formula & space group & system & theory & remark & result \\
\hline
BeMg$_4$Se$_5$ & I$\bar{4}$, No. 82 & point defect V$_\text{Mg}$, in the growth that favours it most & ML-r2SCAN+rVV10 with HSE06 band edges & further charges may be stable & formation energy (E$_F$ = E$_g$/2) 1.37 eV \\
SiOF$_2$ & Ama2, No. 40 & point defect O$_\text{i}$, in the growth that favours it most & ML-r2SCAN with HSE06 band edges & further charges may be stable & formation energy (E$_F$ = E$_g$/2) 3.13 eV \\
V$_2$CrRbO$_7$ & P2$_1$/c, No. 14 & point defect Vac$_\text{O}$, in the growth that favours it most & ML-r2SCAN with HSE06 band edges & further charges may be stable & formation energy (E$_F$ = E$_g$/2) 0.92 eV \\
BiYSe$_3$ & P2$_1$/m, No. 11 & point defect Pb$_\text{Bi}$, in the growth that favours it most & ML-r2SCAN+rVV10 with HSE06 band edges & further charges may be stable & formation energy (E$_F$ = E$_g$/2) 0.14 eV \\
monoclinic RbTlIn5Si3Te7 & P2_1/m & Ge_Rb defect, growth conditions giving the lowest defect formation energy & ML-r2SCAN with HSE06 band edges & further charges may be stable & formation energy (E$_F$ = E$_g$/2) 1.24 eV \\
CdSe & P3221 & Br on Se's site, in the growth that favours it most & ML-r2SCAN+rVV10 with HSE06 band edges & further charges may be stable & formation energy (E$_F$ = E$_g$/2) -0.31 eV \\
Cu$_2$CaS$_2$ & P$\bar{3}$m1, No. 164 & point defect F$_\text{S}$, in the growth that favours it most & ML-r2SCAN with HSE06 band edges & further charges may be stable & formation energy (E$_F$ = E$_g$/2) 2.25 eV \\
indium oxide (In$_2$O$_3$) & Ia$\bar{3}$, No. 206 & point defect Cu$_\text{In}$, in the growth that favours it most & ML-r2SCAN with HSE06 band edges & further charges may be stable & formation energy (E$_F$ = E$_g$/2) 1.44 eV \\
VSc$_8$P$_7$O$_{32}$ & I4$_1$, No. 80 & point defect P$_\text{Sc}$, in the growth that favours it most & ML-r2SCAN with HSE06 band edges & further charges may be stable & formation energy (E$_F$ = E$_g$/2) 1.80 eV \\
Mg2InPN4 & Pmn21 & interstitial H, in the growth that favours it most & ML-r2SCAN with HSE06 band edges & further charges may be stable & formation energy (E$_F$ = E$_g$/2) 0.99 eV \\
clinopyroxene MgCaGe$_2$O$_6$ & - & point defect Li$_\text{Mg}$, in the growth that favours it most & ML-r2SCAN with HSE06 band edges & further charges may be stable & formation energy (E$_F$ = E$_g$/2) 0.75 eV \\
Zn$_2$CdMgS$_4$ & I$\bar{4}$, No. 82 & point defect Sn$_\text{Cd}$, in the growth that favours it most & ML-r2SCAN with HSE06 band edges & further charges may be stable & formation energy (E$_F$ = E$_g$/2) 0.98 eV \\
RbHf$_2$P$_3$O$_{12}$ & R$\bar{3}$, No. 148 & point defect V$_\text{Rb}$, in the growth that favours it most & ML-r2SCAN with HSE06 band edges & further charges may be stable & formation energy (E$_F$ = E$_g$/2) -0.69 eV \\
GeSi & F$\bar{4}$3m, No. 216 & point defect As$_\text{Ge}$, in the growth that favours it most & ML-r2SCAN with HSE06 band edges & further charges may be stable & formation energy (E$_F$ = E$_g$/2) 0.61 eV \\
HfCs$_2$S$_4$ & Pbca, No. 61 & point defect Pt$_\text{S}$ & an ML model of the study of a defect (r2SCAN+rVV10, against HSE06's band edges) & further charges may be stable & energy of formation of the defect with the Fermi energy at the gap centre, in the growth limit that favours it 2.55 eV \\
SnCdAg$_2$Se$_3$Te & P2$_1$/c, No. 14 & point defect In$_\text{Cd}$, in the growth that favours it most & ML-r2SCAN+rVV10 with HSE06 band edges & further charges may be stable & formation energy (E$_F$ = E$_g$/2) 0.28 eV \\
Ge$_6$S$_7$ & P2$_1$/m, No. 11 & point defect V$_\text{Ge}$, in the growth that favours it most & ML-r2SCAN with HSE06 band edges & further charges may be stable & formation energy (E$_F$ = E$_g$/2) -0.09 eV \\
AlIn$_3$Sb$_4$ & P$\bar{4}$3m, No. 215 & point defect Ho$_\text{In}$ & an ML model of the study of a defect (r2SCAN, against HSE06's band edges, with one trapped carrier's self-interaction removed) & further charges may be stable & energy of formation of the defect with the Fermi energy at the gap centre, in the growth limit that favours it 1.82 eV \\
Sn$_3$La$_2$O$_9$ & P6$_3$/m, No. 176 & point defect Sn$_\text{i}$, in the growth that favours it most & ML-r2SCAN with HSE06 band edges & further charges may be stable & formation energy (E$_F$ = E$_g$/2) -0.24 eV \\
Sr$_2$TeF$_2$ & I4/mmm, No. 139 & point defect Na$_\text{Sr}$, in the growth that favours it most & ML-r2SCAN with HSE06 band edges & further charges may be stable & formation energy (E$_F$ = E$_g$/2) -0.46 eV \\
Hf$_2$ON$_2$ & I4/mmm, No. 139 & point defect S$_\text{N}$, in the growth that favours it most & ML-r2SCAN with HSE06 band edges & further charges may be stable & formation energy (E$_F$ = E$_g$/2) 2.37 eV \\
orthorhombic scandium molybdate & - & point defect H$_\text{i}$ & an ML model of the study of a defect (r2SCAN, against HSE06's band edges) & further charges may be stable & energy of formation of the defect with the Fermi energy at the gap centre, in the growth limit that favours it 0.04 eV \\
K2TaAsO6 & P3m1 & O vacancy, in the growth that favours it most & ML-r2SCAN with HSE06 band edges & further charges may be stable & formation energy (E$_F$ = E$_g$/2) 0.50 eV \\
ZnCd$_2$Te$_3$ & Cc, No. 9 & point defect H$_\text{i}$, in the growth that favours it most & ML-r2SCAN+rVV10 with HSE06 band edges & further charges may be stable & formation energy (E$_F$ = E$_g$/2) 2.06 eV \\